Q: What does ML-r2SCAN meta-GGA give for Mo2CoPt8 (C2/m)?
A: The interband ε2 (3 eV) is 22.5.

Task: estimate the ML-r2SCAN meta-GGA result for Zn2Sb2O7 (No. 12).
Answer: reflectance below the gap 0.109